Surrogate-model predictions

At the surrogate r2SCAN+rVV10 level, a film of PdTe(10-10) (P63/mmc) on ZrO2(100) (P42/nmc) (remark: this method failed a lab check: work of separation) shows a W_sep of 0.42 J/m2.
At the surrogate r2SCAN+rVV10 level, a film of Nb(100) (Im-3m) on HfPdSn(100) (F-43m) (remark: this method failed a lab check: work of separation) shows a W_sep of 3.03 J/m2.
According to surrogate r2SCAN+rVV10, R-3m As(0001) on P63mc ZnS(0001)A (remark: this method failed a lab check: work of separation) has a W_sep of 0.3 J/m2.
At the surrogate r2SCAN+rVV10 level, a film of Mo3Ge(111) (Pm-3n) on CoGa(110) (Pm-3m) shows a W_sep of 3.68 J/m2.
At the surrogate r2SCAN+rVV10 level, Cmcm ScGe(111) on Cmcm YBO3(100) (remark: this method failed a lab check: work of separation) shows a W_sep of 1.45 J/m2.
According to surrogate r2SCAN+rVV10, I41/amd ScVO4(100) on Fm-3m CoO(100) has a W_sep of 0.79 J/m2.
At the surrogate r2SCAN+rVV10 level, a film of Cu2GeTe3(010) (Imm2) on W(110) (Pm-3n) shows a W_sep of 2.82 J/m2.
According to surrogate r2SCAN+rVV10, a film of ZrC(100) (Fm-3m) on Cr5B3(001) (I4/mcm) has a W_sep of 4.38 J/m2.